Ag2CdSiS4 (space group Pmn21) by ML-r2SCAN meta-GGA => highest infrared intensity among the vibrational modes 561 km/mol
Ga8Sc4Mg2BaO21 (space group P2_1, no. 4) by ML-r2SCAN meta-GGA => highest infrared intensity among the vibrational modes 2366 km/mol
Cd2LaNbO6 (space group R3) by ML-r2SCAN meta-GGA => highest infrared intensity among the vibrational modes 2816 km/mol
SrH2As2O7 (space group P1, no. 1) by ML-r2SCAN meta-GGA => highest infrared intensity among the vibrational modes 2556 km/mol
trimagnesium diarsenate (space group Cmce, no. 64) by ML-r²SCAN+U and HSE06 => highest infrared intensity among the vibrational modes 1049 km/mol
ZnRb2GeO4 (space group Pc, no. 7) by ML-r2SCAN meta-GGA => highest infrared intensity among the vibrational modes 527 km/mol
ULi2Rb2Se4 (space group C2/m, no. 12) by ML-r²SCAN+rVV10 and r²SCAN => highest infrared intensity among the vibrational modes 553 km/mol
Mg2DyLaAs2O2 (space group P4mm, no. 99) by ML-r2SCAN meta-GGA => highest infrared intensity among the vibrational modes 2208 km/mol
La2GeO6H2 (space group C2/c, no. 15) by ML-r2SCAN meta-GGA => highest infrared intensity among the vibrational modes 906 km/mol
TiMnBa2O6 (space group Fm-3m, no. 225) by ML-r²SCAN+U and HSE06 => highest infrared intensity among the vibrational modes 12708 km/mol
WCa2SrO6 (space group R3, no. 146) by ML-r2SCAN meta-GGA => highest infrared intensity among the vibrational modes 2410 km/mol
Sc2Fe2CoO7 (space group P6_3mc, no. 186) by ML-r²SCAN+U and HSE06 => highest infrared intensity among the vibrational modes 3278 km/mol
Ag2BaGeS4 (space group I222, no. 23) by ML-r²SCAN+rVV10 and r²SCAN => highest infrared intensity among the vibrational modes 431 km/mol
Ba3Al2O6 (space group R-3c, no. 167) by ML-r2SCAN meta-GGA => highest infrared intensity among the vibrational modes 1486 km/mol
PbFr4O4 (space group P-1, no. 2) by ML-r2SCAN meta-GGA => highest infrared intensity among the vibrational modes 702 km/mol
SrSi3BTeS5 (space group P-1, no. 2) by ML-r²SCAN+rVV10 and r²SCAN => highest infrared intensity among the vibrational modes 1197 km/mol
Ba3Ho2O6 (space group C2/m) by ML-r2SCAN meta-GGA => highest infrared intensity among the vibrational modes 2179 km/mol
In7Te3AsSe6S4 (space group Pm, no. 6) by ML-r²SCAN+rVV10 and r²SCAN => highest infrared intensity among the vibrational modes 819 km/mol
In2HfO5 (space group Cmcm) by ML-r2SCAN meta-GGA => highest infrared intensity among the vibrational modes 1726 km/mol
NaBMo2O8 (space group Pccm, no. 49) by ML-r2SCAN meta-GGA => highest infrared intensity among the vibrational modes 2459 km/mol
Au5Y3La2Sr5Se15 (space group R-3m, no. 166) by ML-r²SCAN+rVV10 and r²SCAN => highest infrared intensity among the vibrational modes 1272 km/mol
MnMgLa2O6 (space group R3, no. 146) by ML-r²SCAN+U and HSE06 => highest infrared intensity among the vibrational modes 2135 km/mol
FeVAs4O14 (space group P1, no. 1) by ML-r²SCAN+U and HSE06 => highest infrared intensity among the vibrational modes 3323 km/mol
ScMnO3 (space group C2/c) by ML-r²SCAN+U and HSE06 => highest infrared intensity among the vibrational modes 894 km/mol
InKCs2Cl6 (space group Fm-3m, no. 225) by ML-r²SCAN+U+rVV10 and HSE06 => highest infrared intensity among the vibrational modes 632 km/mol
Fe2SrCa2O6 (space group I4/mmm, no. 139) by ML-r²SCAN+U and HSE06 => highest infrared intensity among the vibrational modes 3052 km/mol
Co3GaMg2O8 (space group P1, no. 1) by ML-r2SCAN meta-GGA => highest infrared intensity among the vibrational modes 1320 km/mol
CdAg2GeSe4 (space group I-42m, no. 121) by ML-r2SCAN meta-GGA => highest infrared intensity among the vibrational modes 465 km/mol
SrZnO2 (space group P3121) by ML-r2SCAN meta-GGA => highest infrared intensity among the vibrational modes 559 km/mol
BaVSi2O7 (space group I4/m) by ML-r²SCAN+U and HSE06 => highest infrared intensity among the vibrational modes 2790 km/mol
V2DyK3O8 (space group Aem2, no. 39) by ML-r2SCAN meta-GGA => highest infrared intensity among the vibrational modes 2608 km/mol
Hf2O2F3 (space group Cc, no. 9) by ML-r²SCAN+U and HSE06 => highest infrared intensity among the vibrational modes 740 km/mol